Values estimated by a neural network for possibly hypothetical materials:

With ML-r2SCAN meta-GGA, we obtain for Sr2AlTiSi2O9F (P1) a largest energy harvesting figure of merit e$_{31}$,f²/ε of 0.5 GPa.
Calculations on Cu$_2$ZnSiO$_4$ (Pmn2$_1$, no. 31) with ML-r2SCAN meta-GGA yield a largest energy harvesting figure of merit e$_{31}$,f²/ε of 9.1 GPa.
Calculations on Ca$_2$WS$_5$ (C2, no. 5) with ML-r2SCAN meta-GGA yield a largest energy harvesting figure of merit e$_{31}$,f²/ε of 2.8 GPa.
With ML-r2SCAN+rVV10 and r2SCAN, we obtain for Mo2SeO3 (P3m1) a largest energy harvesting figure of merit e$_{31}$,f²/ε of 1.2 GPa.